Estimates, from a fitted model

Each compound, then its ML-estimated energy gap [eV]
BAsSe4, 1.7
Si4As4Os, 1.3
Li0.6Tl0.4SbTe2, 0.51
LiHgSbSe4, 1.5
Cd3TeSe2, 1.5
Sc0.2Yb0.8VO4, 3.7
Na2RuSe3, 0.59
Rb4SiTe4, 2.3
InCd2GaSe4, 1.7
C2N0.94S0.06O2Cl3, 2.8
triclinic Rb2AgPO4 (P-1), 3.5
AgZn2AlTe3.88Ge0.12, 1.8
InSb0.98Bi0.02, 0.17
OBiAu, 1.1
MgTi2H2O6, 3.9
Li2CdGe0.75Si0.25S4, 3.3
Pb0.05Sn0.95Br2, 3.2
Mg2Cr2O5, 2.9
orthorhombic Ge2Os (Pnnm), 0.47
CoAsS0.5Se0.5, 0.46
Cd0.6Sr0.4HI, 3.6
rhombohedral IrNCl (R-3m), 1.6
CsCuHfS3, 1.6
monoclinic As0.5P1.5Ge (C2/c), 1.3
Mg3Sn2Ag2Se8, 1.6
Bi0.5Si0.5, 0.74
Y3SiTlS7, 2.6
La4P4H12N2O19, 6.6
K3Sb2I9, 2.0
NaRh(SO4)2, 2.5
Zn2AsCl, 2.2
YB1.8Tl0.2ClO4, 4.4